Estimates for ideal, clean interfaces

ML-r2SCAN+rVV10 gives WSi2 (110) deposited on RbSmS2 (10-11) (remark: this method failed a lab check: work of separation) an ideal work of separation (W_sep) of 0.93 J m-2.

ML-r2SCAN+rVV10 predicts that P63/mmc Pt2Si3(0001) on P-3m1 ZrTe2(0001) has an ideal work of separation (W_sep) of 1.05 J m-2.

ML-r2SCAN+rVV10 gives Y2MoO6 (010) deposited on Ga2AsP (112) [zincblende (110)] an ideal work of separation (W_sep) of 1.24 J m-2.

ML-r2SCAN+rVV10 predicts that VTc (111) deposited on hexagonal BN (0001) (remark: this method failed a lab check: work of separation) has an ideal work of separation (W_sep) of 0.65 J m-2.

ML-r2SCAN+rVV10 predicts that Cu (111) deposited on Ba2Nb5O9 (001) has an ideal work of separation (W_sep) of 1.35 J m-2.

ML-r2SCAN+rVV10 predicts that Co2MnGe (110) deposited on YScO3 (001) (remark: this method failed a lab check: work of separation) has an ideal work of separation (W_sep) of 2.13 J m-2.

ML-r2SCAN+rVV10 predicts that Pd (110) deposited on fcc Co (111) has an ideal work of separation (W_sep) of 3.48 J m-2.

ML-r2SCAN+rVV10 gives YP (100) deposited on Zr2InN (0001) an ideal work of separation (W_sep) of 2.58 J m-2.

ML-r2SCAN+rVV10 gives Ta2B (101) deposited on Dy (10-10) an ideal work of separation (W_sep) of 3.4 J m-2.

ML-r2SCAN+rVV10 gives Hf5Te4 (110) deposited on Co2FeSi (100) an ideal work of separation (W_sep) of 2.22 J m-2.

ML-r2SCAN+rVV10 predicts that NbB (111) deposited on Sn (101) has an ideal work of separation (W_sep) of 2.38 J m-2.

ML-r2SCAN+rVV10 gives Co2MnGe (110) deposited on Sb2Se3 (100) (remark: this method failed a lab check: work of separation) an ideal work of separation (W_sep) of 1.68 J m-2.

ML-r2SCAN+rVV10 predicts that Co2MnGa (100) deposited on Y3GaO6 (110) (remark: this method failed a lab check: work of separation) has an ideal work of separation (W_sep) of 1.45 J m-2.

ML-r2SCAN+rVV10 gives P63/mmc LiO(10-12) on F-43m AlP(110) an ideal work of separation (W_sep) of 2.68 J m-2.

ML-r2SCAN+rVV10 predicts that TiO (20-1) deposited on Zr (10-10) has an ideal work of separation (W_sep) of 2.7 J m-2.

ML-r2SCAN+rVV10 gives PdCu3 (100) deposited on Y3TaO7 (010) (remark: this method failed a lab check: work of separation) an ideal work of separation (W_sep) of 1.04 J m-2.